Estimates for ideal, clean interfaces

1. Pm-3m ScPd3(100) on Ccce AuSn4(010): ML-r2SCAN+rVV10 work per unit area to separate the interface into two free surfaces 2.7 J/m2
2. fcc Rh(110) deposited on hexagonal NbN(101̄2): ML-r2SCAN+rVV10 work per unit area to separate the interface into two free surfaces 5.2 J/m2
3. perovskite SrBiO₃(011) deposited on rocksaline MgMoN₂(101̄0): ML-r2SCAN+rVV10 work per unit area to separate the interface into two free surfaces 2.2 J/m2
4. Fe(110) on Zr-ended SrZrO3(010) (orthorhombic perovskite structure): ML-r2SCAN+rVV10 (remark: this method failed a lab check: a work of adhesion's change between two substrates) reversible work per unit area to separate the interface into two free surfaces 1.7 J/m2
5. Cmcm Pd3Te2(010) on Fm-3m CoSi2(110): ML-r2SCAN+rVV10 work per unit area to separate the interface into two free surfaces 2.4 J/m2
6. hexagonal VB₂(101̄1) deposited on hexagonal Sc₅Ge₃(101̄0): ML-r2SCAN+rVV10 work per unit area to separate the interface into two free surfaces 3.6 J/m2
7. cubic KHgF₃(110) deposited on perovskite CaSnO₃(100): ML-r2SCAN+rVV10 work per unit area to separate the interface into two free surfaces 1.8 J/m2
8. orthorhombic BaBr₂(100) deposited on rhombohedral Bi₂Se₃(0001): ML-r2SCAN+rVV10 work per unit area to separate the interface into two free surfaces 0.2 J/m2